crystal; space group; case; theory; defect formation energy [eV]
LuRuB2; Pnma; neutral Ru vacancy, Ru-rich; ML-DFT-r2SCAN; 2.4
Be₂Si₈C₉; #215; neutral vacancy on the carbon sublattice, C-rich regime; ML-DFT-r2SCAN; 3.5
LiCu₃Bi₈Te₂; #166; neutral vacancy on the lithium sublattice, Li-rich regime; ML-r2SCAN+rVV10; 1.1
BaCa₂Zn; #139; neutral vacancy on the calcium sublattice, Ca-rich regime; ML-DFT-r2SCAN; 1.0
W₅Al₃; #164; neutral vacancy on the tungsten sublattice, W-rich regime; ML-DFT-r2SCAN; 1.4
CsSeO₂F; #62; neutral vacancy on the oxygen sublattice, O-rich regime; ML-DFT-r2SCAN; 2.1
SbAsTe₂S; #160; neutral vacancy on the sulfur sublattice, S-rich regime; ML-DFT-r2SCAN; 1.5
Pt₅Cu₇; #21; neutral vacancy on the copper sublattice, Cu-rich regime; ML-DFT-r2SCAN; 1.1
SbAs₃S₆; #11; neutral vacancy on the sulfur sublattice, S-rich regime; ML-r2SCAN+rVV10; 0.9
CrNiPt2; I4/mmm; neutral Pt vacancy, Pt-rich; ML-DFT-r2SCAN; 2.2
Cu5InSe; R3; neutral Cu vacancy, Cu-rich; ML-DFT-r2SCAN; -0.1
SrHo₂PdO₅; #127; neutral vacancy on the oxygen sublattice, O-rich regime; ML-DFT-r2SCAN; 3.9
Cs₂BeTe₂; #72; neutral vacancy on the tellurium sublattice, Te-rich regime; ML-r2SCAN+rVV10; 4.0
tantalum heminitride; #164; neutral vacancy on the nitrogen sublattice, N-rich regime; ML-DFT-r2SCAN; 2.9
Rh11Ge6; Amm2; neutral Rh vacancy, Rh-rich; ML-DFT-PBEsol; 0.5
La6ScIn; P4/mmm; neutral Sc vacancy, Sc-rich; ML-DFT-r2SCAN; 1.1